Compound	Space group	System	Method	Remark	Result
In in Ta at 600 K	-	-	ML-r²SCAN	-	free energy of segregation to grain boundaries -0.36 eV
Li2Mo3S4	P1, no. 1	-	ML-G₀W₀@HSE06 with spin-orbit coupling	-	estimated band gap 2.14 eV
ScNi2B2C	P4/mmm, no. 123	-	ML-r²SCAN	-	bulk modulus 215 GPa
InGaP (In fraction 0.1875)/AlP interface on a (001) In0.125Al0.875As substrate	-	-	ML-HSE06+SOC	this method failed a lab check	hole barrier from the first layer into the second 0.51 eV
Hf2Cu/Si(110) Schottky contact, with segregated In	-	-	ML-r²SCAN with HSE06 band edges	this method failed a lab check	electron barrier 0.38 eV
FTiW4 (1 0 0)	C2/m, no. 12	-	ML-RPBE	-	adsorption energy of O by RPBE -1.12 eV
RuAsO4	Imma, no. 74	-	ML-HSE	-	electronic permittivity 4.66
Ba3Al2TiO8	P-3m1, no. 164	-	ML-r²SCAN+U	-	mean electron effective mass 3.4 electron masses
amorphous Sn47Ge32W21 oxide	-	-	ML-r²SCAN+rVV10	a learned potential made the glass	Young's modulus 73 GPa
ordered Ge0.25Si0.75	C2221, no. 20	neutral vacant silicon site, Si-rich regime	ML-r²SCAN	-	formation energy 3.37 eV
Ti	P63/mmc	dilute Bi solute	ML-r²SCAN	-	heat of solution from its element -0.36 eV
NbTi3Ru2	P4/mmm	-	ML-r²SCAN	-	plasma frequency 4.72 eV
TaRu on BeTe(001)	-	-	ML-r²SCAN	-	interface energy 0.90 J/m²
orthorhombic perovskite SrHfO3 (1 0 1)	Pnma, no. 62	-	ML-r²SCAN+rVV10	-	ionization potential 5.10 eV
SnSeSO6F2	P21/c, no. 14	-	ML-r²SCAN+rVV10	-	hole mass 5.4 m_e
Li2MgZr2N4	R-3m	(0001) surface	ML-r²SCAN	-	ionization potential 2.43 eV
Rb3BAs2	C2/c	-	ML-HSE	-	estimated band gap 2.15 eV
Al4GeO8	C2/m, no. 12	interstitial nitrogen	an ML model of the study of a defect (r²SCAN, against HSE06's band edges)	further charges may be stable	defect's formation energy in mid-gap, under the growth that favours it 5.71 eV
amorphous Si78Al22 oxynitride with 59% N	-	-	ML-r²SCAN with HSE06's shift	a learned potential made the glass; this method failed a lab check	estimated Tauc gap 5.04 eV
GaN(10-10) (P63mc)/InSb(110) (F-43m)	-	-	ML-r²SCAN+rVV10 with HSE06 band edges	-	valence offset (film less substrate) -1.78 eV
Sr8AsP3Br4	R-3m	-	ML-r²SCAN+rVV10	-	hole mass 3.6 m_e
MgB4(001) (Pnma) deposited on GaAs(110) (F-43m)	-	-	ML-r²SCAN+rVV10	this method failed a lab check	work of separation 1.54 J/m²
amorphous Si26Ge3Se71	-	-	an ML model of a learned potential	-	density 3.19 g/cm³
FeAs2(101) (Pnnm)/WS2(0001) (P63/mmc)	-	-	ML-r²SCAN+rVV10 with HSE06 band edges	-	valence offset (film less substrate) 0.15 eV
ML MoSSe (Se side down) in contact with Pb(100)	-	-	ML-r²SCAN+rVV10	-	unrelaxed work of separation 0.38 J/m²
PbHfO3/KTa0.5Sb0.5O3 interface on a (001) SrTiO3 substrate	-	-	an ML model of a dielectric-dependent hybrid+SOC	this method failed a lab check	electron barrier from the first layer into the second 0.91 eV
CdAs2O4	P42/mbc	Cd migration by the vacancy mechanism, charge: 2, path: the easiest	ML-HSE06 on a learned potential's paths	-	migration barrier 0.87 eV
interface between Ta3Cr and a-Al2O3, interfacial oxygen 4.5 nm⁻²	-	-	ML-r²SCAN	a learned potential made the glass	unrelaxed work of separation 2.34 J/m²
amorphous W41Ti49P10	-	-	ML-r²SCAN	a learned potential made the glass	density 10.45 g/cm³
AlCo4Cu2Ni8	I4/m	Cu and Ni on each other's sites, charge: 0	ML-r²SCAN	-	energy to exchange two nearby atoms -0.16 eV
AgGa(SO4)2	C2/m	S and Ga on each other's sites, charge: 0	ML-r²SCAN	-	energy to exchange two nearby atoms 3.26 eV
P-3m1 Sm2O2S(01-11) on C2/m Gd3BiO3(001)	-	-	ML-r²SCAN+rVV10 with HSE06 band edges	4f levels left out	valence offset (film less substrate) -3.80 eV